ML-r2SCAN predicts that Ga3Zn5Ca2 (P-4m2) has an interband contribution to ε2 at 2 eV of 18.7.
ML-r2SCAN predicts that Ni3YB2 (P6/mmm) has an interband contribution to ε2 at 2 eV of 12.7.
ML-r2SCAN predicts that SnCo4Sc5 (P4/mmm) has an interband contribution to ε2 at 2 eV of 17.4.
ML-r2SCAN predicts that FeTe6Pd6Ru2 (Ibam) has an interband contribution to ε2 at 2 eV of 21.0.
ML-r2SCAN+rVV10 predicts that BiAg3Te4 (I-42m) has an interband contribution to ε2 at 2 eV of 5.62.
ML-r2SCAN predicts that Ni3Pd2Ga4 (C2/m) has an interband contribution to ε2 at 2 eV of 12.6.
ML-r2SCAN predicts that Ni3LaB2 (P6/mmm) has an interband contribution to ε2 at 2 eV of 15.0.
ML-r2SCAN gives Sn2Co3Se2 (R-3m) an interband contribution to ε2 at 2 eV of 17.0.
ML-r2SCAN gives Ir6AuMo (P-6m2) an interband contribution to ε2 at 2 eV of 41.7.
ML-r2SCAN predicts that AuPd4Zn3Al3Mg (C2/m) has an interband contribution to ε2 at 2 eV of 12.0.
ML-r2SCAN gives Zn2Ni4Mo3 (P-3m1) an interband contribution to ε2 at 2 eV of 30.4.
ML-r2SCAN gives CuInHfCa5 (P4/nmm) an interband contribution to ε2 at 2 eV of 10.3.
ML-r2SCAN predicts that Zr2Si2Al (P4/mbm) has an interband contribution to ε2 at 2 eV of 22.7.
ML-r2SCAN predicts that Pt2InS3 (Cc) has an interband contribution to ε2 at 2 eV of 9.0.
ML-r2SCAN predicts that AlIrRh (P21/m) has an interband contribution to ε2 at 2 eV of 24.4.
ML-r2SCAN gives Ga3Ir9Mo2 (P-3m1) an interband contribution to ε2 at 2 eV of 37.7.
ML-r2SCAN predicts that Co4ScCaP4 (P4/mmm) has an interband contribution to ε2 at 2 eV of 14.0.
ML-r2SCAN predicts that ZnIr2Ca2Ge3 (Cm) has an interband contribution to ε2 at 2 eV of 12.9.
ML-r2SCAN predicts that AlGd3CSe3 (I4mm) has an interband contribution to ε2 at 2 eV of 5.66.
ML-r2SCAN gives MnAcSb (P-62m) an interband contribution to ε2 at 2 eV of 13.1.
ML-r2SCAN gives Ga3Ag4Ba2Ge (P-4m2) an interband contribution to ε2 at 2 eV of 13.8.
ML-r2SCAN predicts that Y2V12Ni2Ge10C9 (P63/mmc) has an interband contribution to ε2 at 2 eV of 18.5.
ML-r2SCAN predicts that PtCuGa6 (Cmmm) has an interband contribution to ε2 at 2 eV of 24.9.
ML-r2SCAN predicts that Ba2Mg6ZnAl (R-3m) has an interband contribution to ε2 at 2 eV of 21.7.